ML estimates for materials that may not exist (not calculations).

With ML-r2SCAN, we obtain for Zr2TaAg (#47) a resistivity at 300 K of 32.8 μΩ cm. With ML-r2SCAN+rVV10, we obtain for Pt2Te (Cmcm) a formation energy of -0.16 eV/atom. With ML-r2SCAN, we obtain for the platinum monogermanide/zinc selenide (001) metal-semiconductor junction an interface energy of 1.06 J/m². With ML-HSE06+SOC, we obtain for the Al0.6875Ga0.3125As0.875P0.125/Al0.875Ga0.125As0.25P0.75 heterojunction grown on InP(001) (remark: this method failed a lab check) an electron barrier from the first layer into the second of -0.28 eV. Calculations on O_i in BaZrO3 (#160) with ML-HSE06 (remark: further charges may be stable) yield a transition level above valence band (+1/0) of 0.68 eV. Calculations on ZnBe2Po3 (P63mc) with ML-r2SCAN yield a bulk modulus of 46.8 GPa. With ML-HSE06+SOC, we obtain for the In0.5Al0.5P/Al0.3125Ga0.6875As0.8125P0.1875 heterojunction grown on GaAs(001) (remark: this method failed a lab check) a hole barrier from the first layer into the second of -0.54 eV. With ML-r2SCAN+rVV10, we obtain for Sr2Sc2Bi2S (#139) a plasma frequency of 2.27 eV. Calculations on V_Zn migration in ZnSe (#186) (ion charge: 2, path: the easiest) with ML-r2SCAN on a learned potential's paths yield a migration barrier of 1.17 eV. With ML-PBEsol, we obtain for CeTi2V5Pt8W2 (#123) a formation energy of -0.62 eV/atom. Calculations on the (114) surface of Ca3ScSn12 (#123) with ML-r2SCAN yield a surface energy of 0.49 J/m2. With ML-r2SCAN, we obtain for neutral V_In in YRhIn2 (#63) (μ_In at the In-rich limit) a formation energy of 1.84 eV. Calculations on amorphous tungsten titanium tantalum zirconium oxide (W0.4Ti0.4Ta0.16Zr0.04O2.48) with ML-r2SCAN (remark: a learned potential made the glass) yield a static dielectric constant of 17.3. Calculations on F-43m AlP(110) on P2/c Lu2WO6(100), fit 2 with ML-r2SCAN+rVV10 with HSE06 band edges yield a valence offset (film less substrate) of 3.11 eV. With ML-r2SCAN, we obtain for the (210) surface of Pd3Rh (#62) a work function of 5.06 eV. Calculations on Imma BaAg2(011) on Pnma BaCO3(100) with ML-r2SCAN+rVV10 (remark: this method failed a lab check) yield a work of separation of 0.62 J/m².